Machine-learning estimates, not calculations

| Crystal | Method | Remark | Result |
|---|---|---|---|
| film of monoclinic Pt3Si(110) on L10 MnPt(110) | ML-r²SCAN+rVV10 | - | separation work 3.6 J m-2 |
| film of cubic Ni3Ge(100) on cubic SrS(100) | ML-r²SCAN+rVV10 | this method failed a lab check: work of separation | separation work 1.4 J m-2 |
| Ce(111) on Ta2O5(110) (B-type pentoxide structure) | ML-r²SCAN+rVV10 | this method failed a lab check: a work of adhesion's change between two substrates | ideal work of separation (W_sep) 2.4 J m-2 |
| film of body-centered tetragonal In(001) on rutile IrO2(100) | ML-r²SCAN+rVV10 | - | separation work 2.3 J m-2 |
| film of hexagonal LaZn5(0001) on Heusler Co2MnGe(100) | ML-r²SCAN+rVV10 | - | separation work 3.7 J m-2 |
| film of orthorhombic Ni3B(010) on hexagonal Ti(10-11) | ML-r²SCAN+rVV10 | - | separation work 5.6 J m-2 |
| Cd(0001) on C(0001) (graphite structure) | ML-r²SCAN+rVV10 | this method failed its lab check | ideal work of separation (W_sep) 0.4 J m-2 |
| film of orthorhombic HfSi(110) on cubic RbCaF3(110) | ML-r²SCAN+rVV10 | this method failed a lab check: work of separation | separation work 1 J m-2 |
| film of AuCu3-type TmIn3(110) on delafossite CuCrO2(1-102) | ML-r²SCAN+rVV10 | this method failed a lab check: work of separation | separation work 1.4 J m-2 |
| Im-3m V(110) on Cmcm Nb2B3(010) | ML-r²SCAN+rVV10 | - | separation work 4.5 J m-2 |
| film of tetragonal TiAl3(112) on hexagonal NbN(10-10) | ML-r²SCAN+rVV10 | - | separation work 2.6 J m-2 |
| film of hexagonal MoN(10-10) on cubic NaCl(110) | ML-r²SCAN+rVV10 | this method failed a lab check: work of separation | separation work 1.2 J m-2 |